AgCrF6 (space group P-1); ML-DFT-HSE06; predicted bandgap 2.22 eV
Mg3 Se2 (space group R32); ML-DFT-HSE06; predicted bandgap 0.46 eV
Rb3V2F7 (space group I4/mmm); ML-DFT-HSE06; predicted bandgap 3.74 eV
Np1 S6 Sb2 Tl2 (space group P-1); ML-DFT-HSE06; predicted bandgap 1.92 eV
Fe1 Si2 Te6 Tl2 (space group C2); ML-DFT-HSE06; predicted bandgap 1.31 eV
Li6 Mg3 Pb2 S5 Se6 (space group P-3m1); ML-DFT-HSE06; predicted bandgap 0.19 eV
Cu1 Rb1 S4 Sm2 (space group P-1); ML-DFT-HSE06 (remark: 4f levels left out); predicted bandgap 2.13 eV
Cs4 Ni1 O6 S1 (space group Pmm2); ML-DFT-HSE06; predicted bandgap 3.85 eV
Cs1 Fe1 O1 Se1 (space group C2/c); ML-DFT-HSE06; predicted bandgap 2.78 eV
ordered ZnSb0.5As1.5 (space group C2); ML-DFT-HSE06; predicted bandgap 0.94 eV
ordered BeSe0.75S0.25 (space group R3m); ML-QSGW; predicted bandgap 4.56 eV
Ba1 Mg1 S4 Sn1 (space group P-1); ML-DFT-HSE06; predicted bandgap 3.29 eV
Cu3 Mo2 N4 O14 Si7 (space group P-3m1); ML-DFT-HSE06; predicted bandgap 1.91 eV
O12 Pt3 Rb1 Sr4 (space group Cm); ML-DFT-HSE06; predicted bandgap 0.21 eV
Ag2 Al2 As2 O2 Se5 (space group Cc); ML-DFT-HSE06; predicted bandgap 2.15 eV
NiZn2Ti3(AsO4)6 (space group R3); ML-DFT-HSE06; predicted bandgap 4.21 eV
ordered K0.5Li0.5AlTeSeO8 (space group P-1); an ML model of an optimally tuned hybrid; predicted bandgap 6.21 eV
Co2 Cr1 Cs1 F12 K2 (space group P-1); ML-DFT-HSE06; predicted bandgap 3.25 eV
Mn1 Se8 Sn6 (space group R-3); ML-DFT-HSE06; predicted bandgap 0.00 eV
Au1 Ba3 Cr1 I3 Te1 (space group P63mc); ML-DFT-HSE06; predicted bandgap 0.97 eV
IrZr7Se32 (space group P1); ML-DFT-HSE06; predicted bandgap 0.67 eV
F13 Pb3 Pt1 Sc1 (space group P-1); ML-DD-r²SCANH with spin-orbit coupling; predicted bandgap 5.89 eV
F3 In1 Mg1 O7 Sr1 V2 (space group R3); ML-DFT-HSE06; predicted bandgap 5.13 eV
Mo1 Se12 Tc2 Zr6 (space group P3m1); ML-DFT-HSE06; predicted bandgap 0.12 eV